Surrogate-model predictions

ML-estimated r²SCAN+rVV10 run on F-43m BN(100) on Pm-3m RbAu(100) finished: work of separation = 1 J/m²